Machine-learning estimates, not calculations

Within estimated HSE06, the Be_Hf-N_i complex in polar orthorhombic HfO2 (remark: shallow levels aren't counted) is found to have a ε(+2/+1) referenced to the valence band edge of 1.37 eV. Within ML-predicted HSE06, a complex of Cu substituting for Mo and interstitial Fe in 2H-MoS2 (space group P63/mmc) (remark: shallow levels aren't counted) is found to have a transition level above valence band (0/-1) of 0.45 eV. Within ML-HSE06, Na on La's site next to Y on Al's site in rhombohedral perovskite LaAlO3 (remark: shallow levels aren't counted) is found to have a transition level above valence band (-1/-2) of 0.75 eV. A pair made of a vanadium interstitial and a lithium interstitial in α-quartz silicon(IV) oxide (space group P3221) was studied in surrogate DFT-HSE06 (remark: shallow levels aren't counted), where its transition level above valence band (+1/0) equals 5.15 eV. An extra H atom between lattice sites as a nearest neighbour of Cl occupying one O site in wurtzite BeO (space group P63mc) was studied in ML-estimated HSE06 (remark: shallow levels aren't counted), where its thermodynamic 0/-2 level above the valence band equals 9.1 eV. Within ML-estimated HSE06, the As_N-C_i pair in hexagonal GaN (remark: shallow levels aren't counted) is found to have a 0/-1 level relative to the VBM of 2.97 eV. F on O's site next to Mo on Al's site in sapphire (Al2O3) was studied in ML-estimated HSE06 (remark: shallow levels aren't counted), where its E(+3/+2) − E_VBM equals 2.18 eV. Within surrogate HSE06, the Nb_Si-Ti_Si pair in HfSiO4 (space group I41/amd) (remark: shallow levels aren't counted) is found to have a E(-2/-3) − E_VBM of 6.8 eV. Within ML-estimated HSE06, the Cl_O-In_Ge complex in quartz-type GeO2 (remark: shallow levels aren't counted) is found to have a +1/0 ionization level above the VBM of 0.64 eV. The nearest-neighbour configuration of a single Co interstitial and one Cl atom in place of a host C atom in 4H-SiC was studied in ML-HSE06 (remark: shallow levels aren't counted), where its thermodynamic +2/+1 level above the valence band equals 2.18 eV. Within estimated HSE06, a complex of a Sn_Ga substitution and interstitial Ga in monoclinic Ga2O3 (remark: shallow levels aren't counted) is found to have a thermodynamic +2/0 level above the valence band of 4.18 eV. Within ML-predicted HSE06, the first-neighbour pair formed by Cl at an interstitial site and the Al-on-Ga substitution in zinc-blende GaP (space group F-43m) (remark: shallow levels aren't counted) is found to have a thermodynamic charge transition level (0/-1) from the valence band of 1.13 eV. A pair made of W at the Al position and a vanadium interstitial defect in wurtzite aluminum nitride was studied in surrogate DFT-HSE06 (remark: shallow levels aren't counted), where its (4+/2+) defect level above the top of the valence band equals 1.79 eV. Within ML-estimated hybrid DFT (HSE06), a defect pair of a substitutional yttrium impurity and interstitial vanadium in germanium (remark: shallow levels aren't counted) is found to have a (1+/0) charge transition level above the VBM of 0.53 eV. Within estimated HSE06, a nearest-neighbor pair of Li on the Zn site and Be on the Ga site in InGaZnO4 (space group P2/m) (an ordered alloy) (remark: shallow levels aren't counted) is found to have a transition level above valence band (-1/-2) of 1.35 eV. A complex of an extra Be atom between lattice sites and the B_Zn substitutional defect at nearest-neighbour separation in zinc-blende ZnSe was studied in ML-HSE06 (remark: shallow levels aren't counted), where its +3/+1 charge-state transition energy above the VBM equals 1.19 eV. Within ML-HSE06, the C_N-Zn_B complex in cubic BN (remark: shallow levels aren't counted) is found to have a +1/0 ionization level above the VBM of 0.44 eV. Substitutional Sc on the C site in the first coordination shell of Ge occupying one C site in diamond (C) was studied in estimated HSE06 (remark: shallow levels aren't counted), where its location of ε(0/-1) above the valence band edge equals 3.52 eV. Substitutional Ag on the Zn site as a nearest neighbour of the Ti_Zn substitutional defect in zinc-blende ZnS was studied in surrogate HSE06 (remark: shallow levels aren't counted), where its 0/-1 level, VBM-referenced equals 2.54 eV. The Mo_Si-Na_i pair in Si-I was studied in estimated HSE06 (remark: shallow levels aren't counted), where its E(+3/+2) − E_VBM equals 0.07 eV. A nearest-neighbor pair of an extra, interstitial F atom and Ge substituting for Sc in cubic Sc2O3 was studied in ML-HSE06 (remark: shallow levels aren't counted), where its thermodynamic charge transition level (+1/0) from the valence band equals 1.01 eV. The first-neighbour pair formed by a single O interstitial and P at a site normally held by O in hexagonal La2O3 was studied in surrogate HSE06 (remark: shallow levels aren't counted), where its ε(+3/+1) referenced to the valence band edge equals 2.83 eV. The Hf_Ti-S_O pair in rutile TiO2 was studied in estimated HSE06 (remark: shallow levels aren't counted), where its transition level for +6/+4 relative to the VBM equals 1.17 eV. Hf occupying one Ca site paired with a single Zn atom replacing Ca at nearest-neighbour distance in α-CaF2 was studied in estimated HSE06 (remark: shallow levels aren't counted), where its -1/-2 level, VBM-referenced equals 8.68 eV. The nearest-neighbour pair of Sr on the Ga sublattice and one K atom in place of a host Ga atom in zinc-blende GaAs was studied in ML-HSE06 (remark: shallow levels aren't counted), where its location of ε(-2/-3) above the valence band edge equals 0.91 eV. Within ML-HSE06, the first-neighbour pair formed by K at an interstitial site and interstitial N in monoclinic ZrO2 (remark: shallow levels aren't counted) is found to have a position of the +3/+2 level above the VBM of 1.81 eV. The 1NN complex of the Be_W substitutional defect with H at an interstitial site in 2H-WS2 (space group P63/mmc) was studied in ML-predicted HSE06 (remark: shallow levels aren't counted), where its ε(-1/-2) − E_V equals 1.05 eV. Within ML-estimated HSE06, a single Hf vacancy and Li occupying one Zr site on neighbouring sites in Hf0.5Zr0.5O2 in hafnia's polar orthorhombic form, with Hf and Zr in alternate (001) planes (remark: shallow levels aren't counted) is found to have a E(0/-1) − E_VBM of 1.1 eV. Within ML-HSE06, a Cr_i interstitial next to a potassium atom at an interstitial site in bulk 2H-WSe2 (remark: shallow levels aren't counted) is found to have a +3/+2 level, VBM-referenced of 0.47 eV. The B_Zn-Cd_Zn complex in wurtzite ZnO was studied in estimated HSE06 (remark: shallow levels aren't counted), where its position of the +2/+1 level above the VBM equals 0.04 eV. A single Y atom replacing Zn in the first coordination shell of one H atom in an interstitial position in zinc-blende ZnTe was studied in ML-predicted HSE06 (remark: shallow levels aren't counted), where its location of ε(+2/0) above the valence band edge equals 0.73 eV. One In atom in place of a host Mg atom and Fe occupying one Mg site side by side in MgO (space group Fm-3m) was studied in ML-predicted HSE06 (remark: shallow levels aren't counted), where its +2/+1 charge-state transition energy above the VBM equals 2.97 eV.